Estimates for ideal, clean interfaces

ML-r2SCAN+rVV10 gives hexagonal V2AlC (0001)/rock-salt ThP (100) a work per unit area to separate the interface into two free surfaces of 3.06 J m-2. ML-r2SCAN+rVV10 gives orthorhombic TiSi (110)/cubic HfC (100) a work per unit area to separate the interface into two free surfaces of 2.2 J m-2. ML-r2SCAN+rVV10 predicts that F-43m ThNiSn(110) on C2/c SrAl4O7(001) has a work per unit area to separate the interface into two free surfaces of 1.86 J m-2. ML-r2SCAN+rVV10 predicts that B27-TiB (101)/γ′-Cu3Al (100) has a work per unit area to separate the interface into two free surfaces of 3.49 J m-2. ML-r2SCAN+rVV10 predicts that MAX-phase V2GaC (0001)/tetragonal MoO2 (001) has a work per unit area to separate the interface into two free surfaces of 3.74 J m-2. ML-r2SCAN+rVV10 gives hexagonal Pd2Ge (10-10)/monoclinic MoO2 (010) a work per unit area to separate the interface into two free surfaces of 1.04 J m-2. ML-r2SCAN+rVV10 predicts that tetragonal Ti2N (210)/bcc W (100) has a work per unit area to separate the interface into two free surfaces of 5.05 J m-2. ML-r2SCAN+rVV10 predicts that cubic PrB6 (111)/hexagonal MoN (11-20) has a work per unit area to separate the interface into two free surfaces of 2.77 J m-2. ML-r2SCAN+rVV10 gives tetragonal Cu2CdSiTe4 (001)/cubic NaCl (100) a work per unit area to separate the interface into two free surfaces of 0.23 J m-2. ML-r2SCAN+rVV10 predicts that tetragonal TiAl (001)/orthorhombic ScGe2 (010) has a work per unit area to separate the interface into two free surfaces of 5.34 J m-2. ML-r2SCAN+rVV10 predicts that orthorhombic Nb2B3 (010)/α-Cr2O3 (01-12) (remark: this method failed a lab check: work of separation) has a work per unit area to separate the interface into two free surfaces of 2.86 J m-2. ML-r2SCAN+rVV10 predicts that Tl (0001)/litharge-structured PbO (001) (remark: this method failed a lab check: a work of adhesion's change between two substrates) has a reversible work per unit area to separate the interface into two free surfaces of 0.39 J m-2. ML-r2SCAN+rVV10 gives trigonal CaZn2As2 (10-11)/trigonal SrZn2P2 (10-11) a work per unit area to separate the interface into two free surfaces of 1.22 J m-2. ML-r2SCAN+rVV10 gives fcc Rh (111)/tetragonal Ta2Ni (211) a work per unit area to separate the interface into two free surfaces of 6.19 J m-2. ML-r2SCAN+rVV10 predicts that P-3m1 PdTe2(0001) on Fm-3m SrF2(111) (remark: this method failed a lab check: work of separation) has a work per unit area to separate the interface into two free surfaces of 0.32 J m-2. ML-r2SCAN+rVV10 predicts that bcc Mo (110)/hexagonal BaNiO3 (10-10) (remark: this method failed a lab check: work of separation) has a work per unit area to separate the interface into two free surfaces of 2.15 J m-2. ML-r2SCAN+rVV10 predicts that I4/m Nb5Se4(100) on Cmc21 ZrGeTe4(010) (remark: this method failed a lab check: work of separation) has a work per unit area to separate the interface into two free surfaces of 0.19 J m-2. ML-r2SCAN+rVV10 predicts that α-Pt2Si (112)/C15 MgCu2 (110) has a work per unit area to separate the interface into two free surfaces of 3.32 J m-2. ML-r2SCAN+rVV10 gives body-centered tetragonal In (001)/matlockite-type PbBrF (001) (remark: this method failed a lab check: work of separation) a work per unit area to separate the interface into two free surfaces of 0.25 J m-2. ML-r2SCAN+rVV10 predicts that P63/mmc Ru(10-10) on Cmcm Ta3N5(001) (remark: this method failed a lab check: work of separation) has a work per unit area to separate the interface into two free surfaces of 2.79 J m-2. ML-r2SCAN+rVV10 predicts that P63mc Ru7B3(10-10) on Cmcm TiSi2(010) has a work per unit area to separate the interface into two free surfaces of 4.82 J m-2. ML-r2SCAN+rVV10 gives Pnma TiB(210) on P63/mmc Tc(0001) a work per unit area to separate the interface into two free surfaces of 5.47 J m-2. ML-r2SCAN+rVV10 gives Pb (001)/molybdenum disilicide-structured MoSi2 (001) (remark: this method has passed no lab check, and failed one on pairs that react) a reversible work per unit area to separate the interface into two free surfaces of 1.42 J m-2. ML-r2SCAN+rVV10 gives Pnma TiSi(210) on Fm-3m Al(100) a work per unit area to separate the interface into two free surfaces of 2.27 J m-2.